Machine-learning estimates, not calculations

At the estimated HSE06 level, the nearest-neighbour pair of the As monovacancy and one Cd atom in place of a host Ga atom in zinc-blende GaAs shows an association energy for Cd_Ga(-1) + v_As(+3) → Cd_Ga–v_As(+2) of 1.29 eV. According to ML-predicted HSE06, an interstitial N atom with Y on the Hf sublattice as its nearest neighbour in baddeleyite-type HfO2 has an energy lowering upon pairing, Y_Hf(-1) + N_i(+1) → Y_Hf–N_i(0) of 0.56 eV. At the ML-predicted HSE06 level, a complex of As substituting for Si and Cl substituting for C in 3C-SiC shows a charge-conserving binding energy for As_Si(+1) + Cl_C(+1) + 2 e⁻ → As_Si–Cl_C(0) of 0.91 eV. According to ML-estimated HSE06, the nearest-neighbour configuration of the Ge-on-Al substitution and substitutional As on the N site in wurtzite AlN has a binding energy (positive if they attract) (between neutral defects) of 0.91 eV.